{"compound": "film of Na(110) on YCu5(0001)", "method": "ML-r²SCAN+rVV10", "contact potential difference V_CPD [eV]": -1.7}
{"compound": "film of FeB(210) on TiC(100)", "method": "ML-r²SCAN+rVV10", "contact potential difference V_CPD [eV]": 0.5}
{"compound": "film of Pt2Te3(0001) on TiN(100)", "method": "ML-r²SCAN+rVV10", "contact potential difference V_CPD [eV]": 1.9}
{"compound": "Cmcm YGe3(010) on P63mc MoN(10-10)", "method": "ML-r²SCAN+rVV10", "contact potential difference V_CPD [eV]": -0.6}
{"compound": "film of CrO2(100) on CuS2(100)", "method": "ML-r²SCAN+rVV10", "contact potential difference V_CPD [eV]": 1.2}
{"compound": "film of VTc(111) on NiSb(10-11)", "method": "ML-r²SCAN+rVV10", "contact potential difference V_CPD [eV]": -0.4}
{"compound": "film of Li(110) on YP(100)", "method": "ML-r²SCAN+rVV10", "contact potential difference V_CPD [eV]": -0.7}
{"compound": "film of LaPb3(100) on Ir2P(110)", "method": "ML-r²SCAN+rVV10", "contact potential difference V_CPD [eV]": -1.7}
{"compound": "film of hexagonal C(0001) on Fe2AlN(0001) (P6_3/mmc)", "method": "ML-r²SCAN+rVV10", "contact potential difference V_CPD [eV]": -0.6}
{"compound": "film of Mg(0001) on NiSi(011)", "method": "ML-r²SCAN+rVV10", "contact potential difference V_CPD [eV]": -0.9}
{"compound": "film of Al(100) on CrO2(110), fit 2", "method": "ML-r²SCAN+rVV10", "contact potential difference V_CPD [eV]": -1.8}
{"compound": "film of V(110) on Rh(100), fit 2", "method": "ML-r²SCAN+rVV10", "contact potential difference V_CPD [eV]": -0.2}
{"compound": "film of fcc Co(111) on TiAl3(001)", "method": "ML-r²SCAN+rVV10", "contact potential difference V_CPD [eV]": 0.8}
{"compound": "film of YSb(100) on CuTe(001)", "method": "ML-r²SCAN+rVV10", "contact potential difference V_CPD [eV]": -0.6}
{"compound": "film of TaSi2(10-10) on TiN(100)", "method": "ML-r²SCAN+rVV10", "contact potential difference V_CPD [eV]": 1.1}
{"compound": "film of In(110) on Ti3Si2(110) (P4/mbm), fit 4", "method": "ML-r²SCAN+rVV10", "contact potential difference V_CPD [eV]": -0.2}